Neural-network predictions for materials that may not exist (not simulated directly):

crystal	method	unrelaxed work of adhesion [J/m2]
1L BiOI in contact with TiSe2	ML-r2SCAN+rVV10	0.24